At the ML-r²SCAN level, Cu4OGa5 in P4/mmm shows a shear modulus G of 31.0 GPa. According to ML-r²SCAN, Y5Fe4Ag in P4/mmm has a shear modulus G of 28.1 GPa. At the ML-r²SCAN level, PrPtRhBi2 in P4/nmm shows a shear modulus G of 24.9 GPa. At the ML-r²SCAN level, LiGeO2F in Pm shows a shear modulus G of 94 GPa. According to ML-r²SCAN, ScMg2AgAu in I4mm has a shear modulus G of 29.7 GPa. At the ML-r²SCAN level, CuInMo2O8 in P2 shows a shear modulus G of 47.5 GPa. At the ML-r2SCAN+rVV10 level, BaGeN2 in Cmce shows a shear modulus G of 36.5 GPa. At the ML-r²SCAN level, Ni6GeAs in P4/mmm shows a shear modulus G of 86 GPa. At the ML-r²SCAN level, Sn2Se5 in R-3m shows a shear modulus G of 14.0 GPa. At the ML-r²SCAN level, Sc2Co2Ge in Immm shows a shear modulus G of 50 GPa. At the ML-r2SCAN+rVV10 level, SrAg2TeSe in P3m1 shows a shear modulus G of 16.0 GPa. According to ML-r2SCAN+D4, Ca2MnSe3 in Pnma has a shear modulus G of 24.3 GPa. At the ML-r2SCAN+rVV10 level, Cu3Bi7P6SeS23 in Pm shows a shear modulus G of 18.5 GPa. According to ML-r²SCAN, Pd8Ga2Sn in Immm has a shear modulus G of 43.2 GPa. According to ML-r²SCAN, Pd2AgHg in P4/mmm has a shear modulus G of 39.5 GPa. At the ML-r²SCAN level, Ta12Ti3MnN24 in C2 shows a shear modulus G of 125 GPa. According to ML-r²SCAN, W6CuAl in P4/mmm has a shear modulus G of 125 GPa. According to ML-r²SCAN, HfTiNbOs in P1 has a shear modulus G of 72 GPa. According to ML-r²SCAN, Ni2GeSb in Pbca has a shear modulus G of 58 GPa. According to ML-r2SCAN+rVV10, MgPt2In2 in I4/mmm has a shear modulus G of 31.6 GPa. According to ML-r2SCAN+U, NaCrO4 in P-1 has a shear modulus G of 15.3 GPa. At the ML-r²SCAN level, Ta2Ti2In2Ge3Pt4 in P-3m1 shows a shear modulus G of 51 GPa. According to ML-r²SCAN, Nb5H4 in I4/m has a shear modulus G of 51 GPa. At the ML-r2SCAN+rVV10 level, La4P2TeSe in I-4m2 shows a shear modulus G of 40.9 GPa. At the ML-r2SCAN+rVV10 level, Sb3H3C3NO7F in P-1 shows a shear modulus G of 11.3 GPa. According to ML-r²SCAN, Ni3PdPt3 in R-3 has a shear modulus G of 80 GPa. According to ML-r²SCAN, ScRh2 in Fd-3m has a shear modulus G of 77 GPa. At the ML-r2SCAN+rVV10 level, ordered Mg0.75Zn0.25Br2 in R-3m shows a shear modulus G of 11.9 GPa. At the ML-r²SCAN level, SmMgSb in P-62m shows a shear modulus G of 37.5 GPa. According to ML-r2SCAN+U, Hf2V5GaFe6P12O51 in P3m1 has a shear modulus G of 63 GPa. At the ML-r²SCAN level, Hf2WOs3Si4 in C222 shows a shear modulus G of 99 GPa. According to ML-r2SCAN+rVV10, La5ZnSe4 in I4/mmm has a shear modulus G of 34.8 GPa.